Within ML-DFT (r2SCAN), hexagonal ScNiCu₄ [P-6m2] is found to have a reflectance at a wavelength of 650 nm of 62 %.
triclinic Sc₄AgGeRu₃Rh₃ [P-1] was studied in ML-DFT (r2SCAN), where its reflectance at a wavelength of 650 nm equals 53 %.
Within ML-DFT (r2SCAN), hexagonal Zr₅VInCu₂Ge₅ [P6₃/mmc] is found to have a reflectance at a wavelength of 650 nm of 52 %.
Within ML-DFT (r2SCAN), cubic LaAl₇ [Fm-3m] is found to have a reflectance at a wavelength of 650 nm of 77 %.
monoclinic Mn₂Cr₃Co₄W₃ [C2] was studied in ML-DFT (r2SCAN), where its reflectance at a wavelength of 650 nm equals 60 %.
SrPtBi [P-6m2] was studied in ML-r2SCAN+rVV10, where its reflectance at a wavelength of 650 nm equals 37 %.
Within ML-DFT (r2SCAN), hexagonal ZrCu₂Zn₃ [P6₃/mmc] is found to have a reflectance at a wavelength of 650 nm of 60 %.
Within ML-DFT (r2SCAN), monoclinic YNi₃Re₉ [C2/m] is found to have a reflectance at a wavelength of 650 nm of 62 %.
Ce6YO12 [R-3] was studied in ML-DFT (r2SCAN), where its reflectance at a wavelength of 650 nm equals 13 %.
tetragonal Y₄CoRh₃ [P4/mmm] was studied in ML-DFT (r2SCAN), where its reflectance at a wavelength of 650 nm equals 52 %.
Within ML-DFT (r2SCAN), tetragonal Sc₂ZrSbB [P4/mmm] is found to have a reflectance at a wavelength of 650 nm of 45 %.
NaPdIn2 [Cmcm] was studied in ML-DFT (r2SCAN), where its reflectance at a wavelength of 650 nm equals 64 %.